Surrogate-model predictions (not calculations)

## crystalline Ti₃MoN₄/ZrO₂ gate stack, with 4.5 O/nm² at the interface
ML-r²SCAN results
remark: a learned potential made the glass
work of separation W_sep without relaxation: 4.7 J/m²

## Sr₂CdAsCl₃ in P4/mmm, No. 123
ML-r2SCAN+rVV10 results
mh*: 0.4 m0